wurtz-stannite Cu2MgSiS4(010) deposited on CaFe2O4-type strontium yttrium oxide (100), fit 2 by ML-r²SCAN+rVV10 with HSE06 band edges -> valence offset (film less substrate) 0.45 eV
orthorhombic tantalum(V) nitride (001) deposited on tetragonal InGaSb2(100) [zincblende (110)] by ML-r²SCAN+rVV10 with HSE06 band edges -> valence offset (film less substrate) -1.53 eV
Fm-3m SrO(100) on F-43m TiCoSb(100) by ML-r²SCAN+rVV10 with HSE06 band edges -> valence offset (film less substrate) -2.29 eV
rhombohedral antimony telluride (0001) deposited on tetragonal magnesium silicon arsenide (001) by ML-r²SCAN+rVV10 with HSE06 band edges -> valence offset (film less substrate) 0.48 eV
tetragonal CdZnTe2(100) [zincblende (110)] deposited on cubic strontium oxide (100) by ML-r²SCAN+rVV10 with HSE06 band edges -> valence offset (film less substrate) 1.20 eV
hexagonal beryllium oxide (11-20) deposited on cubic gallium arsenide (110) by ML-r²SCAN+rVV10 with HSE06 band edges -> valence offset (film less substrate) -3.85 eV
cubic aluminum phosphide (110) deposited on tetragonal BST50(110) [perovskite (100)] by ML-r²SCAN+rVV10 with HSE06 band edges -> valence offset (film less substrate) 2.27 eV
tetragonal Ag2BaGeS4(100) deposited on rhombohedral potassium lutetium sulfide (0001) by ML-r²SCAN+rVV10 with HSE06 band edges -> valence offset (film less substrate) -1.39 eV
hexagonal boron nitride (0001) deposited on cubic copper(I) iodide (111)A, fit 3 by ML-r²SCAN+rVV10 with HSE06 band edges -> valence offset (film less substrate) -1.73 eV
ferroelectric orthorhombic zirconia(110) deposited on monoclinic barium bismuthate (10-1) by ML-r²SCAN+rVV10 with HSE06 band edges -> valence offset (film less substrate) -2.16 eV
cubic aluminum arsenide (111)A deposited on rhombohedral Bi2Te2S(0001), fit 2 by ML-r²SCAN+rVV10 with HSE06 band edges -> valence offset (film less substrate) 0.54 eV
hexagonal boron nitride (0001) deposited on tetragonal tin dioxide (100), fit 2 by ML-r²SCAN+rVV10 with HSE06 band edges -> valence offset (film less substrate) 2.33 eV